Surrogate-model predictions

ML-estimated hybrid DFT (HSE06) gives a nearest-neighbor La_Al–Si_Al pair in theta-Al2O3 an E_bind for neutral defects (energy released on pairing) of 0.29 eV.